# Estimates from a network trained on simulations for known or invented materials (not first-principles results)

When monoclinic Zn$_{3}$Mg$_{2}$TeS$_{4}$ [P2$_{1}$, no. 4] is calculated with ML-HSE06 hybrid DFT, the predicted bandgap energy is 3.20 eV.